Machine-learning estimates for materials that may not exist.

Calculations on Pnma Ru4Si3(001) on R-3m MgCN2(01-12) with ML-r2SCAN+rVV10 with HSE06 band edges (remark: this method failed a lab check) yield an n-type SBH of 2.48 eV.
Calculations on hexagonal F<sub>2</sub>O<sub>23</sub>Rh<sub>2</sub>Sr<sub>6</sub>Ti<sub>4</sub> (P6<sub>3</sub>mc) with ML-r²SCAN (remark: without LO-TO splitting) yield a maximum zone-center phonon frequency (no LO-TO splitting) of 976 cm^-1.